Machine-learning estimates, not calculations

| formula | space group | case | functional | remark | result |
|---|---|---|---|---|---|
| 4H-SiC | - | W-on-Si substitution paired with the P_C substitutional defect at nearest-neighbour distance | surrogate HSE06 | shallow levels aren't counted | transition level below conduction band (+2/+1) 1.86 eV |
| α-Al2O3 | - | Fe_Al substitutional defect as a nearest neighbour of Zr on the Al sublattice | ML-predicted HSE06 | - | binding energy (positive if they attract) (Fe_Al(-1) + Zr_Al(+1) → Fe_Al–Zr_Al(0)) 1.02 eV |
| cubic Sc2O3 | - | nearest-neighbour configuration of a single Ni interstitial and a single N interstitial | ML-predicted HSE06 | - | energy released by the reaction N_i(-1) + Ni_i(+1) → N_i–Ni_i(0) 1.06 eV |
| h-BN | P63/mmc | substitutional Sr on the B site adjacent to Ti substituting for B | surrogate HSE06 | shallow levels aren't counted | transition level above valence band (0/-1) 3.85 eV |
| cubic Y2O3 | Ia-3 | single Cl atom replacing O directly beside Ni at an interstitial site | surrogate HSE06 | - | binding energy of the pair in charge state +3 -0.27 eV |
| baddeleyite (ZrO2) | - | Fe-on-Zr substitution directly beside H at an interstitial site | ML-estimated HSE06 | - | energy lowering upon pairing, Fe_Zr(-2) + H_i(+1) → Fe_Zr–H_i(-1) 1 eV |
| ferroelectric orthorhombic HfO2 | - | single Nb atom replacing Hf and the C interstitial on neighbouring sites | ML-estimated HSE06 | - | defect-pair binding energy for Nb_Hf(-1) + C_i(-2) → Nb_Hf–C_i(-3) 0.54 eV |
| diamond cubic elemental silicon | - | defect pair of a substitutional vanadium impurity and a substitutional Pt impurity | estimated HSE06 | - | binding energy (positive if they attract) (between neutral defects) 1.06 eV |